Estimates, from a fitted model

For each compound: ML-estimated coefficient of linear thermal expansion [10⁻⁶/K]; ML-estimated room-temperature thermal conductivity [W/(m K)]; ML-estimated volume per atom [Å^3]; ML-estimated bulk modulus [GPa]
Na0.94Ti0.75Ni0.25O2, 14 2.33 10.7 130
Sr2OB, 16 2.86 24 42
V2Mo, 7.3 49.4 14.3 220
SmHO2, 12 2.83 11.7 100
Mo2FeAlC2, 9 10.7 11.4 220
Mo0.99W0.01, 5.1 157 15.5 270
K4Mn2AlP5O18, 16 1.56 14.6 48
SmV3O9, 7.0 2.60 13.9 72
ZnRu0.8Fe1.2O4, 6.9 6.2 10.8 170
Ti0.64V0.36, 9 13.8 16.2 120
Sc0.48Zr0.52N3, 13 6.2 12.7 80
CaS0.093N0.837, 15 2.54 17.7 71
GeCl2, 28 1.57 26 19
GdHN2, 13 4.55 11.4 100
Ca3TiZn3Si4, 14 4.70 20 70
YFe2Al (Fm-3m), 13 9.7 16.6 100
FeSi2HS6, 13 2.14 20 26
ZnAl3Ni3, 13 61 13.1 140
LiK2Pd2TaF12, 22 1.29 14.6 35
Ce0.94Pr0.06, 7.4 8.0 33 22
MnGe2C, 12 12.7 14.0 100
CaIr0.7W0.3O3, 10 2.83 11.6 160
Li3NiH5, 26 17.9 8.0 37
Ni5NbB3O12, 9 3.76 9.5 160